At the ML-r2SCAN meta-GGA level, tetragonal KGe (space group #142) shows a mean κ_lat at 300 K with no phonon–isotope scattering (r2SCAN phonon BTE) of 0.47 W/mK. According to ML-r2SCAN meta-GGA, triclinic MgCd7Te3O14 (space group #1) (300 K) has a monoisotopic lattice thermal conductivity of 1.41 W/mK.